## tetragonal Si₃Ge(210) [diamond structure (310)]/rhombohedral LiNbO₃(112̄0) interface
ML-r2SCAN+rVV10 results
shortest nearest-neighbour distance across the interface: 1.68 Å